Calculated results with some random noise added

Within approximate HSE06, the V_Al defect and N on the O sublattice on neighbouring sites in θ-Al2O3 (remark: N_O–v_Al can rearrange into a lower defect) is found to have a transition level above valence band (0/-2) of 2.68 eV.
Within approximate HSE06, Mg replacing a Ga atom beside Fe on the Ga site in beta-Ga2O3 (C2/m) is found to have a thermodynamic +1/0 level above the valence band of 0.27 eV.
Interstitial Pd atoms in charge state +2 in SrTiO3 (tetragonal) was studied in approximate r2SCAN, where its kinetic barrier to long-range diffusion (in all three dimensions) equals 2.8 eV.
Within approximate HSE06, a single Si atom replacing B and substitutional Mg on the B site on neighbouring sites in bulk hexagonal BN (remark: the host may rearrange around Mg_B–Si_B(-1)) is found to have a transition level above valence band (0/-1) of 3.81 eV.
Within approximate HSE06, interstitial Ta diffusion in SiC (P63mc) (4H, charge 0, unpaired electrons: 1) is found to have a migration barrier (within the (0 0 1) plane) of 1.68 eV.
A vacancy of O next to a vacancy of Zr in Hf0.5Zr0.5O2 in hafnia's polar orthorhombic form, with Hf and Zr in alternate (001) planes was studied in approximate HSE06 (remark: the host may rearrange around v_O–v_Zr(+1); the host may rearrange around v_O–v_Zr(0)), where its transition level above valence band (+1/0) equals 1.65 eV.
The Al_Ge-N_O pair in alpha-quartz GeO2 was studied in approximate HSE06, where its complex binding energy, Al_Ge(-1) + N_O(0) → Al_Ge–N_O(-1) equals -0.6 eV.
Within approximate HSE06, Mg on C's site next to a vacancy of C in diamond is found to have a binding energy evaluated at mid-gap of 8.35 eV.